Estimates for ideal, clean interfaces

At the ML-predicted r²SCAN+rVV10 level, InPO4 (010) [Cmcm] with a SrMg2N2 (10-11) [P-3m1] overlayer shows a work of separation per unit area of 1.3 J/m2.
At the ML-predicted r²SCAN+rVV10 level, Fm-3m ThP(100) on Pm-3m LaPd3(110) shows a work of separation per unit area of 2.6 J/m2.
At the ML-predicted r²SCAN+rVV10 level, Sb2Te (0001) [P-3m1] with a NbTe2 (10-1) [C2/m] overlayer shows a work of separation per unit area of 0.2 J/m2.
At the ML-predicted r²SCAN+rVV10 level, P-6m2 ZrTe(10-11) on I4/mcm Nb5Si3(101) shows a work of separation per unit area of 3.4 J/m2.
According to ML-predicted r²SCAN+rVV10, Si (110) [Fd-3m] with a RbTmS2 (0001) [R-3m] overlayer has a work of separation per unit area of 0.3 J/m2.
According to ML-predicted r²SCAN+rVV10, the Na2O (110)–Pt (111) interface (remark: this method failed a lab check: a work of adhesion's change between two substrates) has an interface separation energy of 1.3 J/m2.
At the ML-predicted r²SCAN+rVV10 level, Li (100) [Im-3m] with a ScAs (100) [Fm-3m] overlayer shows a work of separation per unit area of 1.1 J/m2.
At the ML-predicted r²SCAN+rVV10 level, NaH (100) [Fm-3m] with a Mo3B2 (100) [P4/mbm] overlayer (remark: this method failed a lab check: work of separation) shows a work of separation per unit area of 1.4 J/m2.
At the ML-predicted r²SCAN+rVV10 level, Zr3Al3C5 (0001) [P63/mmc] with a Mo2B (001) [I4/mcm] overlayer shows a work of separation per unit area of 3.4 J/m2.
According to ML-predicted r²SCAN+rVV10, SrZn2As2 (0001) [P-3m1] with a TiB2 (10-12) [P6/mmm] overlayer (remark: this method failed a lab check: work of separation) has a work of separation per unit area of 2 J/m2.
At the ML-predicted r²SCAN+rVV10 level, VH2 (111) [Fm-3m] with a TmAu (111) [Pm-3m] overlayer shows a work of separation per unit area of 2 J/m2.
At the ML-predicted r²SCAN+rVV10 level, AlAs (110) [F-43m] with a Ta3Al2C (110) [P4132] overlayer (remark: this method failed a lab check: work of separation) shows a work of separation per unit area of 2.2 J/m2.
At the ML-predicted r²SCAN+rVV10 level, Im-3m Mo(100) on P6/mmm YCu5(10-10) shows a work of separation per unit area of 3.8 J/m2.
At the ML-predicted r²SCAN+rVV10 level, P (010) [Cmce] with a NiB (010) [Cmcm] overlayer (remark: this method failed a lab check: work of separation) shows a work of separation per unit area of 1.1 J/m2.
According to ML-predicted r²SCAN+rVV10, Ba2ZnSb2 (011) [Ibam] with a Ti5Si3 (10-11) [P63/mcm] overlayer (remark: this method failed a lab check: work of separation) has a work of separation per unit area of 2 J/m2.
At the ML-predicted r²SCAN+rVV10 level, Sn (100) [I41/amd] with a LaS (100) [Fm-3m] overlayer shows a work of separation per unit area of 1.5 J/m2.
At the ML-predicted r²SCAN+rVV10 level, Nb3Pt (110) [Pm-3n] with an Ir3Si (001) [I4/mcm] overlayer shows a work of separation per unit area of 5.8 J/m2.
At the ML-predicted r²SCAN+rVV10 level, V(110) on Ti-ended Ti2SC(0001) (211 MAX structure) (remark: this method has passed no lab check, and failed one on pairs that react) shows an interface separation energy of 4.6 J/m2.
At the ML-predicted r²SCAN+rVV10 level, MoN (10-10) [P63mc] with a Fe (100) [Im-3m] overlayer shows a work of separation per unit area of 4.2 J/m2.
At the ML-predicted r²SCAN+rVV10 level, FeNi (100) [P4/mmm] with a NbAs (103) [I41md] overlayer shows a work of separation per unit area of 2.9 J/m2.
At the ML-predicted r²SCAN+rVV10 level, Pnma PtSi(100) on P-6m2 NbN(10-10) shows a work of separation per unit area of 2 J/m2.
According to ML-predicted r²SCAN+rVV10, W (100) [Im-3m] with a Nb2B3 (111) [Cmcm] overlayer has a work of separation per unit area of 5.1 J/m2.
At the ML-predicted r²SCAN+rVV10 level, Y2Ge2O7 (001) [P43212] with a ThSe (100) [Fm-3m] overlayer (remark: this method failed a lab check: work of separation) shows a work of separation per unit area of 1.7 J/m2.
According to ML-predicted r²SCAN+rVV10, Al2O3 (100) [C2/m] with a TbZn (100) [Pm-3m] overlayer (remark: this method failed a lab check: work of separation) has a work of separation per unit area of 1.2 J/m2.